Source of all values: a machine-learned model estimating the named method's output, not calculations or measurements. Some random noise has been added.

Based on ML-predicted HSE06, the pair binding energy (neutral charge states, negative if unbound) for the nearest-neighbour configuration of Hf on the Ga sublattice and an interstitial Pt atom in zinc-blende GaAs is estimated at about 1.01 eV.
The predicted dopant segregation energy (positive if the dopant prefers the semiconductor interior to every interface site) for HfZn2 (relaxed from COD 7221109) on Si(110) with the Bi_Si substitutional defect at the interface (remark: an idealized interface), using ML-predicted r2SCAN, is -2.2 eV.
Q: What is the ML-predicted r2SCAN relaxed adhesion energy (work per area to split the interface, minimized over which surface keeps the impurity) for an overlayer of Sn(100) on W5Si3-type Mo5Si3(101) with F at 0.17 monolayer coverage at the buried interface (remark: not checked against measurements)? A: 1.4 J/m².
With the ML-predicted HSE06 functional, the binding energy (energy released when two neutral defects form a neutral pair) for the Ag-on-La substitution directly beside interstitial Ni in La2O3 works out to 5.0 eV.
Modelling Hf-ended aluminium diboride-type HfB2(0001) coated with Hf(0001), with an amount of O equivalent to 1 ML at the boundary (remark: not checked against measurements) with ML-predicted r2SCAN, one finds that the relaxed separation work is about 2.2 J/m².
The ML-predicted r2SCAN+rVV10 number for the relaxed work of adhesion of Sn(100) on NbO(110) (niobium monoxide structure) with B at a coverage of 1.06 ML where the two meet (remark: this method has passed no lab check, and failed one on pairs that react) is 1.5 J/m².
For a system consisting of the Hf-on-Ga substitution directly beside Sb occupying one In site in InGaZnO4 (remark: all defects neutral), the ML-predicted HSE06 pairwise binding energy is -0.4 eV.
Q: What is the ML-predicted HSE06 binding energy (separated minus paired, all defects neutral) for a single Ag adatom and Ga substituting for Mo side by side in monolayer MoSe2? A: 1.85 eV.
The ML-predicted r2SCAN result for the segregation energy (minimum dopant energy over interface sites minus its energy within the semiconductor) of one N atom in place of a host Ge atom at the buried interface of LaIr2-covered Ge(001) (remark: an idealized interface) is -2.4 eV.
Q: What is the ML-predicted HSE06 binding energy (energy released when two neutral defects form a neutral pair) for the nearest-neighbour configuration of Cr on the Zr sublattice and the Be_Hf substitutional defect in HfZrO4? A: 1.18 eV.
Question: For the Zn_Si substitutional defect at the interface of YSi (CrB type) on SiGe(110) (remark: an idealized interface), what is the dopant segregation energy (positive if the dopant prefers the semiconductor interior to every interface site) in ML-predicted r2SCAN? Answer: -0.6 eV.
If you need the incremental interstitial binding energy for a monovacancy with two Sb substituted in its first shell in germanium after capturing a single Ti interstitial (remark: all defects neutral), ML-predicted HSE06 gives about 2.34 eV.
For the neutral binding energy (referenced to the two isolated neutral defects, positive if pairing is favoured) of the 1NN complex of the Sn_Ge substitutional defect with substitutional N on the Ge site in germanium, ML-predicted HSE06 yields 0.8 eV.
